Surrogate-model predictions

1. HfO2 (Pca21), complex of Sr at a site normally held by Hf and one In atom in place of a host Hf atom at nearest-neighbour separation: ML-estimated HSE06 pair binding energy (In_Hf(-1) + Sr_Hf(0) → In_Hf–Sr_Hf(-1)) 0.46 eV
2. zinc-blende GaAs, Re on Ga's site next to interstitial N: ML-HSE06 binding energy with the Fermi level at the valence band's top 0.48 eV
3. beta-Ga2O3 (C2/m), Ti on Ga's site next to interstitial Li: estimated HSE06 binding energy (positive if they attract) (Ti_Ga(0) + Li_i(+1) → Ti_Ga–Li_i(+1)) 0.03 eV
4. 3C-SiC, single Si vacancy adjacent to substitutional Ca on the C site: estimated HSE06 binding energy (positive if they attract) (between neutral defects) 5.22 eV